Output of a DFT surrogate for known or invented materials (not calculations).

Within ML-DFT (r2SCAN), hexagonal Be3ZnFrF9 (P-6c2) is found to have a largest thickness coupling k2 of 0.1 %. tetragonal ZrSnCrO6 (P42nm) was studied in ML-r²SCAN+U and HSE06, where its largest thickness coupling k2 equals 0.4 %. Within ML-r²SCAN+rVV10 and r²SCAN, tetragonal C2H2ThO4 (P43212) is found to have a largest thickness coupling k2 of 0.0 %. Within ML-r²SCAN+U and HSE06, rhombohedral HfCr2ZnO6 (R3) is found to have a largest thickness coupling k2 of 2.1 %. Within ML-DFT (r2SCAN), triclinic Al2LiGeS5 (P1) is found to have a largest thickness coupling k2 of 1.7 %. Within ML-DFT (r2SCAN), orthorhombic Ga2Cs2Si3O10 (Fdd2) is found to have a largest thickness coupling k2 of 2.7 %. Within ML-r²SCAN+U and HSE06, trigonal CrNiCaO6 (P312) is found to have a largest thickness coupling k2 of 0.3 %. tetragonal BeSiAs2 (I-42d) was studied in ML-DFT (r2SCAN), where its largest thickness coupling k2 equals 0.2 %.